These calculated values have been blurred a little, so none is exact

{"compound": "polar orthorhombic hafnium(IV) oxide", "space_group": "Pca2₁", "system": "B interstitial migration, charge state -1", "method": "approximate HSE06", "migration barrier (along [1 0 0]) [eV]": 1.86}
{"compound": "SrTiO3", "space_group": "I4/mcm", "system": "Zr migration by the interstitial mechanism, tetragonal, charge +4", "method": "approximate r2SCAN", "migration barrier (in all three dimensions) [eV]": 2.66}
{"compound": "Ge", "space_group": "Fd-3m", "system": "P migration by the vacancy mechanism, diamond-cubic, on Ge's site, paired with a vacancy of Ge, charge -1", "method": "approximate r2SCAN", "remark": "At the lowest form or the saddle a carrier is only weakly bound, and spreads over much of the supercell", "migration barrier (in all three dimensions) [eV]": 1.17}
{"compound": "rutile germanium(IV) oxide", "space_group": "P4₂/mnm", "system": "Cr interstitial migration, charge state +3, unpaired electrons: 3", "method": "approximate HSE06", "migration barrier (along [1 0 0]) [eV]": 1.67}